Q: What does ML-r²SCAN give for neutral V_In in CaIrIn in P-62m (In-rich limit)?
A: The E_form is 2.11 eV.

Task: estimate the ML-r2SCAN with HSE06 band edges result for Ge_Hg in Hg8Ge4S9O3 in Cmc21 (under the most favorable growth conditions for the defect) (remark: further charges may be stable).
Answer: formation energy (EF = Eg/2) 0.64 eV

Q: What does ML-RPBE give for a (001)-oriented surface of TaReIr2 in P2/m?
A: The RPBE ΔE_ads(*H) is -0.45 eV.

Q: What does ML-r2SCAN+rVV10 give for non-crystalline SrSiLaON (22.6 at.% Sr, 13 at.% Si, 7.8 at.% La, 48.6 at.% O and 7.9 at.% N) (remark: a learned potential made the glass)?
A: The energy of formation is -3.02 eV atom⁻¹.